{"formula": "orthorhombic BaHf5N7", "sg": "Cmcm", "xc": "ML-DFT (r2SCAN)", "plasma energy ħω_p [eV]": 2.48}
{"formula": "tetragonal BeN2", "sg": "I4_122", "xc": "ML-r2SCAN+rVV10", "lattice contribution to the thermal conductivity at 300 K (directional average, single isotope per element, r2SCAN + BTE) [W m⁻¹ K⁻¹]": 46}
{"formula": "Co40Ni7AgPd32", "sg": "P-6c2", "case": "(11-22) surface", "xc": "ML-DFT (r2SCAN)", "vacuum work function [eV]": 4.62}
{"formula": "orthorhombic HgCdSeS", "sg": "I2_12_12_1", "case": "interstitial sulfur (S_i) diffusion, path: the easiest", "xc": "ML-r2SCAN+rVV10 on a learned potential's paths", "diffusion energy barrier [eV]": 0.30}
{"formula": "EuPt2O4", "sg": "I41/a", "case": "(101) surface", "xc": "ML-DFT-PBEsol", "vacuum work function [eV]": 4.71}
{"formula": "Ca3V2O8", "sg": "I4122", "case": "(411) surface, from the bulk band edges", "xc": "ML-DFT (r2SCAN)", "valence band maximum below the vacuum level [eV]": 7.14}
{"formula": "tetragonal Li8Ge", "sg": "I4/mmm", "xc": "ML-DFT (r2SCAN)", "plasma energy ħω_p [eV]": 4.36}
{"formula": "amorphous Zr18S46In36", "xc": "ML-r2SCAN with HSE06's shift", "remark": "a learned potential made the glass; this method failed a lab check", "estimated E_Tauc [eV]": 1.50}
{"formula": "orthorhombic Cu3Tc2O7", "sg": "Cmcm", "xc": "ML-r2SCAN+U", "electron band mass [mₑ]": 2.8}
{"formula": "Sn(100) on YTaO4(−111) (M′-fergusonite structure)", "xc": "ML-r2SCAN+rVV10 with HSE06 band edges", "barrier height ΦBn [eV]": 1.60}
{"formula": "Al0.5Ga0.5As/In0.125Al0.625Ga0.25P heterojunction, coherently strained to (001)-oriented GaAs", "xc": "ML-HSE06+SOC", "remark": "this method failed a lab check", "CBO (second layer relative to the first layer) [eV]": -0.46}
{"formula": "C11H15N5O3S", "sg": "P21", "xc": "ML-r2SCAN+rVV10", "hole effective mass [mₑ]": 9.9}
{"formula": "tetragonal Y3AgGa12", "sg": "P4/mmm", "xc": "ML-DFT (r2SCAN)", "B0 [GPa]": 73}
{"formula": "MgGeO3(11-1) with a Ca2SnO4(111) overlayer", "xc": "ML-r2SCAN+rVV10 with HSE06 band edges", "VBO (film relative to the substrate) [eV]": 0.53}
{"formula": "trigonal RbAgZrBr6", "sg": "P-31c", "xc": "ML-r2SCAN+rVV10", "electron band mass [mₑ]": 6.7}
{"formula": "GaSb/In0.625Al0.1875Ga0.1875As heterojunction, coherently strained to (001)-oriented InP", "xc": "ML-HSE06+SOC", "remark": "this method failed a lab check", "VBO (first layer relative to the second layer) [eV]": 0.93}